Surrogate-model predictions

estimated r2SCAN+rVV10 gives P63/mmc CrSb(0001)/Pca21 ZrO2(100) (remark: this method failed a lab check: work of separation) a separation work of 1.6 J/m2. estimated r2SCAN+rVV10 gives Pm-3m TaIr3(110)/Fd-3m Si(100) (remark: this method failed a lab check: work of separation) a separation work of 4.9 J/m2. estimated r2SCAN+rVV10 predicts that Fm-3m Au(111)/Pm-3m YZn(110) has a separation work of 3 J/m2. estimated r2SCAN+rVV10 gives P63/mmc WSe2(0001)/C2/c Nb2O5(100) a separation work of 0.4 J/m2. estimated r2SCAN+rVV10 gives P63/mmc Ho(0001)/C2/m NbSb2(10-1) a separation work of 2.5 J/m2. estimated r2SCAN+rVV10 predicts that P42/mnm MoO2(001)/Fm-3m YSb(100) has a separation work of 1.3 J/m2. estimated r2SCAN+rVV10 gives Sc(0001)/NaCl(110) (rock salt type) (remark: this method failed a lab check: a work of adhesion's change between two substrates) an ideal work of separation (W_sep) of 0.9 J/m2. estimated r2SCAN+rVV10 predicts that Pm-3n Mo3Si(111) on P-3m1 TiS2(0001) (remark: this method failed a lab check: work of separation) has a separation work of 2.5 J/m2. estimated r2SCAN+rVV10 gives Im-3m Cs(110)/Fd-3m YPt2(110) a separation work of 0.8 J/m2. estimated r2SCAN+rVV10 gives I4/mcm Co2B(101)/Fm-3m Mg2Sn(110) (remark: this method failed a lab check: work of separation) a separation work of 2.5 J/m2. estimated r2SCAN+rVV10 gives Pmmn TaNi3(010)/R-3m Ca2Pt3O8(0001) (remark: this method failed a lab check: work of separation) a separation work of 3.3 J/m2. estimated r2SCAN+rVV10 predicts that P-6m2 WN(10-10)/Im-3m W(110) has a separation work of 3.6 J/m2. estimated r2SCAN+rVV10 gives Pnnm InS(100) on P4/nmm LaCuOS(001) a separation work of 0.8 J/m2. estimated r2SCAN+rVV10 gives Im-3m Ta(110)/P63/m Ti3Se4(10-10) a separation work of 2.2 J/m2. estimated r2SCAN+rVV10 predicts that R-3m SrCN2(11-20)/P63/mmc BN(0001) has a separation work of 0.4 J/m2. estimated r2SCAN+rVV10 gives Pm-3m TiRu(110) on Cmcm TaB(010) a separation work of 5.3 J/m2. estimated r2SCAN+rVV10 predicts that Pm-3m ScRh3(110)/Fm-3m Pd(110) has a separation work of 4.9 J/m2. estimated r2SCAN+rVV10 gives Im-3m Nb(100)/I-42m Cu2CdSiTe4(001) (remark: this method failed a lab check: work of separation) a separation work of 2.3 J/m2. estimated r2SCAN+rVV10 gives Pa-3 PdSb2(111)/Pm-3m MgPd(110) a separation work of 2 J/m2. estimated r2SCAN+rVV10 predicts that I4/m Zr5Te4(110)/Pm-3m YbIn(100) has a separation work of 1.4 J/m2. estimated r2SCAN+rVV10 gives Fm-3m CaS(100)/I-42m Ag2ZnSnS4(001) a separation work of 0.8 J/m2. estimated r2SCAN+rVV10 gives K(110)/YF3(111) (β-YF3 type) (remark: this method failed a lab check: a work of adhesion's change between two substrates) an ideal work of separation (W_sep) of 0.5 J/m2. estimated r2SCAN+rVV10 gives Cmc21 Si2N2O(100)/P63/mmc BaNiO3(10-10) a separation work of 2.1 J/m2. estimated r2SCAN+rVV10 gives Tl(0001)/BaO-ended BaZrO3(001) (cubic perovskite type) (remark: this method failed a lab check: a work of adhesion's change between two substrates) an ideal work of separation (W_sep) of 0.6 J/m2.